Predictions of a model fitted to DFT for possibly hypothetical materials (not calculations):

Within an ML model of a dielectric-dependent hybrid+SOC, the La$_{0.5}$Bi$_{0.5}$Ga$_{0.5}$In$_{0.5}$O$_3$/KTa$_x$Nb$_{1-x}$O$_3$ (x = 0.25) heterojunction on a (001) SrZr$_{0.25}$Ti$_{0.75}$O$_3$ substrate (remark: this method failed a lab check) is found to have a hole barrier from La$_{0.5}$Bi$_{0.5}$Ga$_{0.5}$In$_{0.5}$O$_3$ into KTa$_{0.25}$Nb$_{0.75}$O$_3$ of 0.73 eV.